Estimates for ideal, clean interfaces

surrogate r2SCAN+rVV10 predicts that hexagonal AuSn (0001)/rhombohedral NaTmS2 (0001) (remark: this method failed a lab check: work of separation) has a work of separation of 0.94 J/m².
surrogate r2SCAN+rVV10 gives cubic TbHg (100)/fcc Co (100) a work of separation of 3.46 J/m².
surrogate r2SCAN+rVV10 predicts that hexagonal Hf5Al3N (10-10)/orthorhombic BaAu2P4 (001) (remark: this method failed a lab check: work of separation) has a work of separation of 2.84 J/m².
surrogate r2SCAN+rVV10 predicts that Fm-3m K2S(110) on R-3c LaAlO3(10-14) has a work of separation of 0.74 J/m².
surrogate r2SCAN+rVV10 gives P6/mmm YB2(10-10) on Pm-3m VIr3(100) a work of separation of 6.09 J/m².
surrogate r2SCAN+rVV10 predicts that cubic RuSi (110)/perovskite GdGaO3 (100) has a work of separation of 1.54 J/m².
surrogate r2SCAN+rVV10 gives hexagonal TaB2 (0001)/cubic LaAlO3 (110) (remark: this method failed a lab check: work of separation) a work of separation of 2.19 J/m².
surrogate r2SCAN+rVV10 predicts that trigonal PtSe2 (0001)/cubic Nb3Pt (111) has a work of separation of 2.7 J/m².
surrogate r2SCAN+rVV10 gives I41/amd Sn(101) on I4/mcm Mo2B(211) a work of separation of 2.66 J/m².
surrogate r2SCAN+rVV10 predicts that hexagonal MoN (11-20)/hexagonal SrAg5 (0001) has a work of separation of 2.5 J/m².
surrogate r2SCAN+rVV10 predicts that Pm-3m HoTl(110) on Pm-3m SrMg(110) has a work of separation of 1.46 J/m².
surrogate r2SCAN+rVV10 gives β′-NbRu (110)/β-KBiS2 (10-14) (remark: this method failed a lab check: work of separation) a work of separation of 2.47 J/m².
surrogate r2SCAN+rVV10 gives cubic RuAl (100)/cubic LaRu2 (100) a work of separation of 4.92 J/m².
surrogate r2SCAN+rVV10 predicts that cubic Rb2Se (110)/rhombohedral NaInSe2 (10-14) has a work of separation of 0.42 J/m².
surrogate r2SCAN+rVV10 predicts that cubic Li2S (110)/orthorhombic AgCuS (010) has a work of separation of 0.37 J/m².
surrogate r2SCAN+rVV10 predicts that Fd-3m ScNi2(110) on Ccce AuSn4(010) has a work of separation of 2.81 J/m².